These calculated values have been blurred a little, so none is exact

## wurtzite GaN, As_N-Sc_Ga pair
approximate HSE06 results
pair binding energy for a Fermi level at the conduction band's bottom: -0.2 eV

## monoclinic HfO2, substitutional S on the O site with the C-on-O substitution as its nearest neighbour
approximate HSE06 results
remark: C_O–S_O(+6) may not be converged; the host may rearrange around C_O(+6); C_O(+6) may not be converged; a level of C_O–S_O may be missing
binding energy (positive if they attract) (C_O(+6) + S_O(0) → C_O–S_O(+6)): 1.7 eV

## HfSiO4 [I41/amd], H_i-H_i pair
approximate HSE06 results
binding energy (positive if they attract) (H_i(+1) + H_i(+1) → H_i–H_i(+2)): -0.52 eV

## anatase TiO2, Al_Ti-H_i pair
approximate HSE06 results
complex binding energy with E_F at mid-gap: 0.44 eV

## cubic Y2O3 [Ia-3], nearest-neighbour pair of a single Zr atom replacing Y and substitutional Ge on the Y site
approximate HSE06 results
association energy for Ge_Y(-1) + Zr_Y(0) → Ge_Y–Zr_Y(-1): 0.99 eV

## β-Ga2O3 [C2/m], Li on the Ga sublattice next to substitutional Hf on the Ga site
approximate HSE06 results
binding energy for E_F pinned at the host's own trapped hole's level: 0.27 eV

## zinc-blende GaP, 1NN complex of Zn at a site normally held by Ga with a vacant Ga site
approximate HSE06 results
remark: Zn_Ga–v_Ga(0) can rearrange into a lower defect; the host may rearrange around Zn_Ga–v_Ga(0); Zn_Ga–v_Ga can rearrange into a lower defect; v_Ga can rearrange into a lower defect
energy lowering upon pairing, Zn_Ga(-1) + v_Ga(0) + h⁺ → Zn_Ga–v_Ga(0): 0.38 eV

## InGaZnO4 [P2/m], zinc in place of one gallium atom next to a V_In vacancy, an ordered alloy
approximate HSE06 results
remark: Zn_Ga–v_In can rearrange into a lower defect
binding energy (positive if they attract) (Zn_Ga(-1) + v_In(-2) → Zn_Ga–v_In(-3)): -0.69 eV